Properties predicted by machine learning for possibly hypothetical materials (not first-principles results):

Formula	Functional	Remark	Conduction band offset (barrier for electrons) [eV]
a-HfZnO3/SiGe3 heterojunction	ML-r2SCAN with hybrid band edges	a learned potential made the glass; this method failed a lab check	1.51
a-In0.6Ti0.4O1.7/ML MoSe2 heterojunction	ML-r2SCAN with hybrid band edges	a learned potential made the glass; this method failed a lab check	-0.11
a-Sm0.9Dy0.1O1.5/ML MoS2 heterojunction	ML-r2SCAN with hybrid band edges	a learned potential made the glass; this method failed a lab check; 4f levels left out	3.24
a-Si0.8Hf0.2O2/ML WSe2 heterojunction	ML-r2SCAN with hybrid band edges	a learned potential made the glass; this method failed a lab check	2.14
a-Ga0.6Ti0.4O1.7/InP heterojunction	ML-r2SCAN with hybrid band edges	a learned potential made the glass; this method failed a lab check	1.60
amorphous Al0.5Ta0.5O1.71N0.19 on AlGaAs2	ML-r2SCAN with hybrid band edges	a learned potential made the glass; this method failed a lab check	0.62
amorphous Ge0.5Ta0.5O1.37N0.59 on GaN	ML-r2SCAN with hybrid band edges	a learned potential made the glass; this method failed a lab check	0.93
a-TaO1.82N0.45/SiGe heterojunction	ML-r2SCAN with hybrid band edges	a learned potential made the glass; this method failed a lab check	0.66
a-Ca2Nb2O7/4H-SiC heterojunction	ML-r2SCAN with hybrid band edges	a learned potential made the glass; this method failed a lab check	-0.25
a-ZrO1.45N0.36/ML MoSe2 heterojunction	ML-r2SCAN with hybrid band edges	a learned potential made the glass; this method failed a lab check	1.26
a-AlBO3/Si heterojunction	ML-r2SCAN with hybrid band edges	a learned potential made the glass; this method failed a lab check	2.38
amorphous Zn0.7Mg0.3O1 on GaN	ML-r2SCAN with hybrid band edges	a learned potential made the glass; this method failed a lab check	-0.34